Output of a DFT surrogate for known or invented materials (not first-principles results).

ML-HSE06 gives Sr3Mg9W3Se12S7 (space group R3) an estimated E_g of 1.31 eV.
ML-r2SCAN+U predicts that CaMg3Mn3TiO12 (space group R-3) has a shear elastic modulus of 110 GPa.
ML-r2SCAN gives ZrMn2CoSiPt7 (space group P31m) a bulk elastic modulus of 199 GPa.
ML-r2SCAN, quasi-harmonic to first order gives NbV6PdPt8 (space group R3m) an average linear CTE at 300 K (r2SCAN) of 8.8 ppm/K.
ML-r2SCAN gives Cr3C2 (space group P-6) an estimated E_g of 0.00 eV.
ML-r2SCAN+rVV10 with HSE06 band edges gives monolayer PdSe2 on Ti(10-11) (remark: this method failed a lab check) a φ_Bn of 1.19 eV.
ML-r2SCAN predicts that Y5Ga4Ru3Rh2 (space group C2/m) has a formation energy from the elements of -0.69 eV atom⁻¹.
ML-r2SCAN gives Ba2Ir3S8 (space group C2/m) (remark: without LO-TO splitting) a highest phonon wavenumber at q = 0 (without LO–TO splitting) of 403 cm⁻¹.
ML-r2SCAN+rVV10 gives the SbI3 homobilayer (remark: this method failed a lab check) an interlayer separation energy of 0.192 J/m².
ML-r2SCAN predicts that La3NiAu (space group C2/m) has a bulk elastic modulus of 41.9 GPa.
ML-r2SCAN+rVV10 gives the Na2MoSe4 homobilayer (remark: this method failed a lab check) an interlayer separation energy of 0.252 J/m².
ML-HSE06 predicts that the (001) surface plane of LaGd2CuO6 (space group P-1) (from the bulk band edges) has an E_vac − E_VBM of 6.35 eV.
ML-r2SCAN gives Fe and Mn on each other's sites in V2Mn3Fe (space group R-3m) (charge: 0) an energy required to interchange two atoms on nearby lattice sites of -0.16 eV.
ML-r2SCAN predicts that the largely disordered CaCd/amorphous HfO2 interface (remark: a learned potential made the glass; this method failed a lab check) has a WF_eff of 3.31 eV.
ML-r2SCAN predicts that glassy Ge–Sb–Te–Se (22 at.% Ge, 25 at.% Sb, 37 at.% Te and 16 at.% Se) (remark: a learned potential made the glass) has a zero-frequency dielectric constant of 35.5.
ML-r2SCAN gives amorphous Te66Fe20Ti14 oxide (remark: a learned potential made the glass) a zero-frequency dielectric constant of 21.3.